Surrogate-model predictions

[estimated r²SCAN+rVV10] Fd-3m LaRu2(100) on top of I4_1/amd TiO2(112) (remark: this method failed a lab check: work of separation): work of separation = 2 J m-2
[estimated r²SCAN+rVV10] R-3m B13C2(0001) on Cmc21 Ca3Ti2O7(110) (remark: this method failed a lab check: work of separation): work of separation = 2.2 J m-2
[estimated r²SCAN+rVV10] P6_3/mmc Ti(10-11) on top of P6_3mc BeO(10-10) (remark: this method failed a lab check: work of separation): work of separation = 1.6 J m-2
[estimated r²SCAN+rVV10] Pm-3m TbZn(100) on top of I-42d ZnGeAs2(100) (remark: this method failed a lab check: work of separation): work of separation = 2.7 J m-2
[estimated r²SCAN+rVV10] Cmcm CsCuO(010) on top of C2/c GdNbO4(110): work of separation = 1.4 J m-2
[estimated r²SCAN+rVV10] P6_3/mmc Ti(10-10) on top of P6_3mc InN(11-20) (remark: this method failed a lab check: work of separation): work of separation = 4.5 J m-2
[estimated r²SCAN+rVV10] Cu2O(111) covered by CuPd(110) (remark: this method failed a lab check: a work of adhesion's change between two substrates): work of separation = 2.2 J m-2
[estimated r²SCAN+rVV10] Pm-3m SrHg(110) on top of Aea2 Si2CN4(100) (remark: this method failed a lab check: work of separation): work of separation = 1.4 J m-2